# Approximate values from a learned model for known or invented materials

Calculations on the (331) surface of SrThPt₄ (No. 216) with ML-r²SCAN yield a work function of 3.2 eV.

With ML-r2SCAN+rVV10, we obtain for monolayer PdSe2 on NbN(100) an ideal work of separation (unrelaxed) of 2.6 J/m^2.

With ML-r²SCAN, we obtain for the (100) surface of GaTiO₃F (No. 83) a valence band maximum below the vacuum level of 8.1 eV.

With ML-r²SCAN, we obtain for Ta₀.₅₇Ti₀.₃₉Ba₀.₀₄O₂.₂₄ glass (remark: a learned potential made the glass) a low-frequency dielectric constant of 22.

With ML-r2SCAN+rVV10, we obtain for Ag₂PbSrBr₆ (No. 148) an E_form of -1.2 eV per atom.

Calculations on BaCu₂SiSeS₃ (No. 1) with ML-r²SCAN yield a hole effective mass of 1.0 m_0.

With ML-r2SCAN+rVV10, we obtain for amorphous Ge17Se67Te16 (remark: a learned potential made the glass) an energy of formation from the elements of -0.1 eV per atom.

With ML-r2SCAN+rVV10, we obtain for Pd (111) bonded to Mo₂C (101) (ζ-Fe2N structure) (remark: this method failed a lab check) a work of separation of 4.0 J/m^2.